Estimates, from a fitted model

# ML-estimated volume per atom [Å³]; ML-estimated bulk modulus [GPa]
Co4P2O9 = 11.33 100
In$_{4}$F$_{0.2}$H$_{12.8}$GaB$_{2}$ = 12.92 19.3
aluminum selenide (Al$_{8}$Se$_{9}$) = 24.5 29.9
magnesium sulfide (Mg$_{3}$S) = 20.2 50
titanium palladium oxide (Ti$_{2}$Pd$_{5}$O$_{12}$) (C2/m) = 10.91 196
TmAgW2O8 = 12.68 122
cesium potassium gallium fluoride (Cs$_{2}$KGaF$_{6}$) (R$\bar{3}$m) = 18.67 32.9
lanthanum bromide (LaBr$_{4}$) = 32.5 25.3
strontium niobium nickel oxide (Sr$_{3}$Nb$_{2}$NiO$_{9}$) = 12.63 151
SmP2NCl12 = 28.0 10.5
Ag2C5CdH16O9P2 = 9.91 19.8
zinc cadmium barium selenide (ZnCd$_{2}$Ba$_{2}$Se$_{5}$) = 28.0 44.4
MnBiN$_{3}$O$_{3}$ (I4$_{1}$/amd) = 14.24 47.9
barium cesium strontium arsenide (Ba$_{1.8}$Cs$_{0.2}$Sr$_{3}$As$_{4}$) (P2$_{1}$/c) = 32.1 36.2
Bi$_{2}$S$_{5}$Se = 24.1 31.2
KAu3Se2 = 26.7 15.5